These calculated values have been blurred a little, so none is exact.

The approximate HSE06 hybrid DFT result for the metastable Ec − ε(0/−) of a Zr–Na defect pair (Zr_Si–Naᵢ) in alpha-quartz O₂Si (P3₂21, trigonal) (remark: the host may rearrange around Zr_Si–Na_i(-1)) is about 1.51 eV.
The approximate HSE06 hybrid DFT value of the metastable Ec − ε(0/−) for a Sn–Cu defect pair (Sn_Si–Cuᵢ) in alpha-quartz O₂Si (P3₂21, trigonal) (remark: the host may rearrange around Sn_Si–Cu_i(-1)) is about 3.54 eV.
Density functional theory with approximate HSE06 hybrid DFT puts the metastable Ec − ε(+/0) for an interstitial H atom (Hᵢ) in wurtzite BeO at about 3.4 eV.
The approximate HSE06 hybrid DFT value of the metastable Ec − ε(2+/+) for an Al–Si defect pair (Al_Si–Si_N) in beta-N₄Si₃ is 4.2 eV.
In the approximate HSE06 hybrid DFT description of a Ca–Ga defect pair (Ca_Al–Ga_Al) in α-Al₂O₃ (R3̄c, rhombohedral) (remark: some electrons of Ca_Al–Ga_Al(-3) may be the host's own), the metastable Ec − ε(2−/3−) is 0.98 eV.
